Mo3S3Br (R-3) by ML-r²SCAN+rVV10 => E_f -0.78 eV atom⁻¹
Y₃Pt₂ (R3̄, rhombohedral) by ML-PBEsol => electrical resistivity at 300 K 220 uOhm cm
Pmc21 AlGaN2(010) [wurtzite (10-10)] on Ia-3 In2O3(100), fit 2 by ML-r²SCAN+rVV10 with HSE06 band edges => valence band step from In₂O₃ to AlGaN₂ 0.92 eV
LiCaSi2Ir2N2 (Pmma), (001) surface by an ML model of the study of adsorption in HSE06+D4 (starting from r²SCAN's structures) => adsorption energy E_ads of CO calculated using HSE06 with the D4 dispersion correction -1.53 eV
SnTbAgS₃ (C2/m, monoclinic) by ML-HSE06 => ε∞ 8.6
Nb(110) deposited on X2 oxyorthosilicate-type Y₂SiO₅(001) by ML-r²SCAN+rVV10 with HSE06 band edges => electron barrier height 2.40 eV
Ca₄Re₆O₁₉ (C2/m, monoclinic) by ML-r²SCAN, quasi-harmonic to first order => mean linear thermal expansion coefficient at room temperature from r2SCAN 4.1 ppm/K
V₅NiRhW (Cm, monoclinic) by ML-r2SCAN => estimated band-gap energy 0.00 eV
glassy S-Se-Sb-Si (17 at.% Se, 9 at.% Sb and 4 at.% Si, balance S) by ML-r²SCAN+D3 (remark: a learned potential made the glass) => estimated band gap (tail states excluded) 1.87 eV
BaSrGaCN (Cmce, orthorhombic) by ML-r2SCAN (remark: without LO-TO splitting) => highest phonon wavenumber at q = 0 (without LO–TO splitting) 1114 cm-1
W₇Mo₂₄Zn (Fm3̄m, cubic) by ML-r2SCAN => incompressibility 278 GPa
SmTiV₂B₂C₂ (C2/m, monoclinic) by ML-r2SCAN (remark: 4f levels left out) => estimated band-gap energy 0.00 eV
CaB₄ (P4/mbm, tetragonal), migration of the B vacancy, path: the easiest by ML-r²SCAN on a learned potential's paths => E_mig 1.30 eV
PdTl₂O₄ (P4/ncc, tetragonal) by ML-r2SCAN => Drude plasma energy ħΩ_p 0.81 eV
ordered Mg₀.₂Hg₀.₈Te₀.₂S₀.₈ (I4̄, tetragonal) by ML-r²SCAN+rVV10 => modulus of rigidity (G) 14.0 GPa
Pd₂B(110) [Pnnm]/ZnAl₂S₄(111) [Fd3̄m] interface by ML-r²SCAN+rVV10 with HSE06 band edges (remark: this method failed a lab check) => electron barrier height 1.79 eV
glassy Si-Al-P-O (cation ratio Si:Al:P = 62:30:8) by ML-r²SCAN with HSE06's shift (remark: a learned potential made the glass; this method failed a lab check) => estimated Tauc gap 6.83 eV
Ag(001) deposited on rock salt-type NbC(110) by ML-r²SCAN+rVV10 (remark: this method failed a lab check) => work of separation 2.40 J/m²
MgGaAl14 (Amm2), (013) surface by ML-PBEsol => work function Φ 4.06 eV
K₄Ce₃PuSe₈ (R3̄m, rhombohedral), neutral missing K atom (v_K), K-rich by ML-r²SCAN+rVV10 => formation energy 2.38 eV
LiAlSnS₄ (I4̄, tetragonal), (100) surface by ML-r2SCAN => IP 6.62 eV
La₄RuGe (C2/c, monoclinic), (211̄) surface by ML-r2SCAN => work function Φ 2.71 eV
SrBiVO₅ (P1, triclinic), (100) surface, from the bulk band edges by ML-HSE06 => IP 7.38 eV
amorphous Sn9Se91 by ML-r²SCAN with HSE06's shift (remark: a learned potential made the glass; this method failed a lab check) => estimated Tauc gap 1.36 eV